Estimates, from a fitted model

For each compound: ML-estimated band gap [electronvolts]; ML-estimated thermal conductivity κ [W/(m K)]; ML-estimated rigidity [gigapascals]; ML-estimated formation enthalpy [eV/atom]; ML-estimated Debye temperature [K]
Co0.94Fe0.06As2.92 (No. 204): 0.33 10.1 90 -0.25 413
Cs0.9Rb0.1ErS2: 3.8 1.81 28.3 -2.1 245
Au2SrS2: 2.4 1.18 14.2 -0.9 148
RbIn0.95Sn0.05O2: 3.5 2.75 39.8 -1.8 324
Gd0.7Tb0.3NbO4: 4.7 2.81 59 -3.4 412
BaMo0.96W0.04O4: 4.4 3.35 26.3 -2.7 292
Mg2Sn0.96Ge0.04: 0.34 4.99 32.2 -0.26 347
SrNa2GeTe4: 1.4 0.82 10.2 -0.9 160
IPr3Se8Si2 (No. 15): 2.1 0.66 22.1 -1.4 210
Na0.7Li0.3F (Fm-3m): 11.3 8.4 33.0 -3.1 519
As4Os: 0.29 8.1 91 -0.25 389
Al0.9AsGa0.1: 2.2 22.4 42.5 -0.57 380
NbAg0.95Cu0.05S3: 0.9 1.01 33.2 -0.79 283
InY4SbSe9: 1.4 0.64 26.1 -1.5 233
Na1.96Cu0.04Ga2GeSe6: 2.5 0.96 11.9 -0.8 191
ZnIn2Se2S1.8Te0.2: 2.1 2.21 19.7 -0.75 219
TiAl2O4F2: 4.1 6.4 95 -3.5 728
Ge2MgNa4O6: 4.6 2.47 33.1 -2.1 441
Zn2Cs2BN2Cl3: 4.6 1.04 10.8 -1.4 181
LiPSe2: 1.5 2.05 14.8 -0.63 230
Li2OsO3: 0.08 5.1 55 -1.7 439
Tl3Ga3Cd2Se8: 1.8 0.56 15.2 -0.62 162
ZnTe0.2S0.8: 2.9 5.2 30.9 -0.9 304
Si0.1Sn0.9Te: 0.33 1.39 19.0 -0.29 186
In0.23Ga0.77N: 2.5 33.5 96 -0.56 550
RbKSe: 2.5 1.52 7.6 -1.3 166
CdCaGeO4: 4.1 3.36 35.8 -2.3 376
HoNO4 (No. 62): 4.6 3.22 33.5 -1.8 370
Os2K4Br10O (No. 139): 1.2 0.55 6.9 -1.2 130
FeAsO: 0.46 9.0 112 -1.0 564
Zn(SbS2)2: 1.8 1.17 14.6 -0.46 206
Zn0.1Mn2.9O4: 2.2 4.40 54 -2.0 491